Task: estimate the ML-r²SCAN result for Ca3YRhO6 [P21].
Answer: enthalpy of formation -2.8 eV/atom

Q: What does ML-r2SCAN+rVV10 give for AlTe [P6_3/mmc]?
A: The enthalpy of formation is -0.4 eV/atom.